Task: estimate the ML-r²SCAN+rVV10 result for Rb3LiNp2Se6 in P3m1.
Answer: formation energy from the elements -1.60 eV per atom

Task: estimate the ML-r²SCAN result for Co5Pt4 in Cmcm.
Answer: formation energy from the elements -0.10 eV per atom

Q: What does ML-HSE06 give for Sr3W2O9 in R-3c?
A: The formation energy from the elements is -2.67 eV per atom.

Task: estimate the ML-r²SCAN+U result for LiTlFe4O8 in F-43m.
Answer: formation energy from the elements -1.57 eV per atom

Q: What does ML-r²SCAN give for WAg2Pt in P4/mmm?
A: The formation energy from the elements is 0.04 eV per atom.

Q: What does ML-r²SCAN give for FrVN2 in C2/c?
A: The formation energy from the elements is -0.87 eV per atom.

Q: What does ML-r²SCAN give for Sr3CaMg2N4 in Ibam?
A: The formation energy from the elements is -0.77 eV per atom.

Q: What does ML-r²SCAN give for Ba3SrV4O14 in C2/m?
A: The formation energy from the elements is -3.05 eV per atom.

Q: What does ML-r²SCAN give for Ni3O2 in P3m1?
A: The formation energy from the elements is -0.72 eV per atom.

Task: estimate the ML-r²SCAN+rVV10 result for Rb3Ta3W13Se32 in P-6m2.
Answer: formation energy from the elements -0.77 eV per atom

Task: estimate the ML-r²SCAN+rVV10 result for Cs2ThO3 in C2/m.
Answer: formation energy from the elements -2.76 eV per atom

Task: estimate the ML-r²SCAN result for Sr2ScSnO6 in Fm-3m.
Answer: formation energy from the elements -2.79 eV per atom